Learned estimates of DFT results (not first-principles results):

K₃Se₂Ga (P6₃/mmc, #194) was studied in ML-r²SCAN+rVV10, where its G-modulus equals 8.8 GPa.
Mg₃Cd₂AsP₃ (R3m, #160) was studied in ML-r2SCAN meta-GGA, where its G-modulus equals 26.8 GPa.
MgGeO₂ (P2₁/c, #14) was studied in ML-r²SCAN+U, where its G-modulus equals 38.0 GPa.
Zn₂SiNi₂Sn₉Pd₄ (P4/mmm, #123) was studied in ML-r2SCAN meta-GGA, where its G-modulus equals 25.5 GPa.
Bi₂Pd₅Cu intermetallic (I4/mmm, #139) was studied in ML-r2SCAN meta-GGA, where its G-modulus equals 25.5 GPa.
Sr₅Ca₁₀Au₁₇ intermetallic (P1̄, #2) was studied in ML-r2SCAN meta-GGA, where its G-modulus equals 18.2 GPa.
iron aluminum silicide (Fe₂AlSi₂) (P4/mmm, #123) was studied in ML-r2SCAN meta-GGA, where its G-modulus equals 129 GPa.
Sr₃Al₂ZnInB₃O₁₃ (P1̄, #2) was studied in ML-DFT (PBEsol), where its G-modulus equals 48.0 GPa.
Within ML-r2SCAN meta-GGA, Ti2PdGe8 (P4/mmm) is found to have a G-modulus of 32.6 GPa.
(NO2)Ti2(PO4)F6 (I41md) was studied in ML-r2SCAN meta-GGA, where its G-modulus equals 14.1 GPa.
La₂SbTe (P6₃/mmc, #194) was studied in ML-r²SCAN+rVV10, where its G-modulus equals 30.6 GPa.
Within ML-r2SCAN meta-GGA, LiAl₂PS₂ (I4̄m2, #119) is found to have a G-modulus of 31.5 GPa.